Machine-learning estimates, not calculations

Q: What does surrogate HSE06 give for the nearest-neighbour pair of Sc at a site normally held by C and substitutional Se on the Si site in 4H-SiC?
A: The neutral-state association energy is 2.44 eV.

Q: What does ML-estimated HSE06 give for F at a site normally held by O directly beside Ga at an interstitial site in monoclinic Ga2O3?
A: The neutral binding energy is 0.32 eV.

Q: What does ML-estimated HSE06 give for the Ga monovacancy adjacent to the Ba_Ga substitutional defect in ZB GaAs?
A: The binding energy (positive if they attract) (Ba_Ga(-1) + v_Ga(-3) → Ba_Ga–v_Ga(-4)) is -0.13 eV.

Q: What does ML-estimated HSE06 give for Al on Hf's site next to Fe on Hf's site in monoclinic HfO2 [P21/c]?
A: The binding energy (positive if they attract) (Al_Hf(-1) + Fe_Hf(-1) → Al_Hf–Fe_Hf(-2)) is -0.06 eV.

Task: estimate the ML-estimated HSE06 result for the Au_Si-Zn_Si pair in silicon.
Answer: energy lowering upon pairing, Au_Si(0) + Zn_Si(0) → Au_Si–Zn_Si(0) 1.68 eV

Q: What does surrogate HSE06 give for the Al_O-Mn_Al pair in rhombohedral LaAlO3?
A: The stabilization energy of the pair in Al_O(+5) + Mn_Al(+2) → Al_O–Mn_Al(+7) is -0.58 eV.

Task: estimate the ML-HSE06 result for one Hf atom in place of a host Ga atom and O occupying one N site side by side in wurtzite GaN.
Answer: binding energy (positive if they attract) (Hf_Ga(+1) + O_N(+1) + 2 e⁻ → Hf_Ga–O_N(0)) -0.25 eV

Q: What does ML-predicted HSE06 give for a complex of the O vacancy and an extra, interstitial Cr atom in wurtzite BeO [P63mc]?
A: The fixed-charge binding energy for v_O(+2) + Cr_i(+3) → v_O–Cr_i(+5) is -2.7 eV.